Rough figures, taken from calculations and perturbed at random.

The approximate r2SCAN meta-GGA data give the metastable ε(-4/-3) − E$_v$ for Ga on Hf's site next to W on Hf's site in HfZrO4 (Pc, an ordered alloy) (remark: some electrons of Ga_Hf–W_Hf(-4) may be the host's own; a level of Ga_Hf–W_Hf may be missing) as 4.01 eV.
For reference, the approximate r²SCAN (VASP, relaxed) Φ$_{Bn}$ shift for Si-site P at the junction of amorphous Ti$_{0.33}$(Si,Ge)0.67 with Si$_{0.5}$Ge$_{0.5}$ (sample no. 3, layer 3, site no. 1, local environment: 1 Ge, 3 Si) is about -0.85 eV.
When orthorhombic BaSi$_2$O$_5$ (100) covered by monoclinic Ga$_4$GeO$_8$ (20$\bar{1}$) is treated with approximate r²SCAN+rVV10 with HSE06 band edges, the VBM of Ga$_4$GeO$_8$ relative to BaSi$_2$O$_5$ is about -0.57 eV.
Note that the approximate HSE06 hybrid DFT interfacial segregation energy relative to bulk In$_{0.5}$Ga$_{0.5}$P for tin incorporated on aluminum, gallium or indium sites at the interface between In$_{0.5}$Al$_{0.5}$P and the In$_{0.5}$Ga$_{0.5}$P(001) substrate (2D concentration of 1.55×10¹⁴ atoms per cm²) is about 0.01 eV.
